Values estimated by a neural network for known or invented materials (not simulated directly):

When Si on Zn's site in ZnSiN2 in Pna21 is calculated with ML-HSE06 hybrid DFT (remark: further charges may be stable), the charge-state transition level (+/0) referenced to the VBM is 4.12 eV.
We ran ML-r²SCAN+rVV10 with HSE06 band edges on a Cu vacancy (V_Cu) in CuSnIrS₄ in P4₁22 (remark: further charges may be stable) and found that its charge-state transition level (+/0) referenced to the VBM is 0.09 eV.
When interstitial H (Hᵢ) in germanium oxide in Pnnm is calculated with ML-r²SCAN with HSE06 band edges (remark: further charges may be stable), the charge-state transition level (+/0) referenced to the VBM is 3.78 eV.
When Si on Zn's site in MgZnO2 in Pmc21 is calculated with ML-HSE06 hybrid DFT (remark: further charges may be stable), the charge-state transition level (+/0) referenced to the VBM is 3.75 eV.
We ran ML-HSE06 hybrid DFT on a P-for-S substitution (P_S) in HgCd₂SeS₂ in Cmc2₁ (remark: further charges may be stable) and found that its charge-state transition level (+/0) referenced to the VBM is 0.32 eV.
We ran ML-HSE06 hybrid DFT on interstitial H in CdGaON in Pca21 (remark: further charges may be stable) and found that its charge-state transition level (+/0) referenced to the VBM is 1.65 eV.
We ran ML-DD-RSH-CAM on a Bi-for-Se substitution (Bi_Se) in barium diselenide in C2/c (remark: further charges may be stable) and found that its charge-state transition level (+/0) referenced to the VBM is 0.74 eV.
We ran ML-HSE06 hybrid DFT on a Pd-for-Se substitution (Pd_Se) in ullmannite-type BiIrSe (remark: further charges may be stable) and found that its charge-state transition level (+/0) referenced to the VBM is 0.20 eV.
We ran ML-HSE06 hybrid DFT on an Y-for-Ca substitution (Y_Ca) in LaCa₂NbN₄ in Pmn2₁ (remark: further charges may be stable) and found that its charge-state transition level (+/0) referenced to the VBM is 3.03 eV.
We ran ML-r²SCAN with HSE06 band edges on a Cl-for-O substitution (Cl_O) in ordered Zr₀.₅Ti₀.₅O₂ in P2/c (remark: further charges may be stable) and found that its charge-state transition level (+/0) referenced to the VBM is 4.02 eV.
When interstitial H (Hᵢ) in CdGeAsP in I2₁2₁2₁ is calculated with ML-HSE06 hybrid DFT (remark: further charges may be stable), the charge-state transition level (+/0) referenced to the VBM is 1.04 eV.
When a Cl-for-S substitution (Cl_S) in Ag₂MnTi₂S₆ in P-31m is calculated with ML-DD-RSH-CAM (remark: further charges may be stable), the charge-state transition level (+/0) referenced to the VBM is 0.92 eV.
When a Tm-for-Au substitution (Tm_Au) in LaHf₂InW₂Au₂O₁₆ in I-4 is calculated with ML-HSE06 hybrid DFT (remark: further charges may be stable; 4f levels left out), the charge-state transition level (+/0) referenced to the VBM is 0.70 eV.
We ran ML-HSE06 hybrid DFT on a Si-for-Ga substitution (Si_Ga) in ordered GaSb₀.₅As₀.₅ in P-4m2 (remark: further charges may be stable) and found that its charge-state transition level (+/0) referenced to the VBM is 0.63 eV.
We ran ML-HSE06 hybrid DFT on a P-for-O substitution (P_O) in NaPr(SeO₄)₂ in P-1 (remark: further charges may be stable; 4f levels left out) and found that its charge-state transition level (+/0) referenced to the VBM is 3.49 eV.
When a Br-for-Se substitution (Br_Se) in PtSnSe in Pca2₁ is calculated with ML-r²SCAN with HSE06 band edges (remark: further charges may be stable), the charge-state transition level (+/0) referenced to the VBM is 0.61 eV.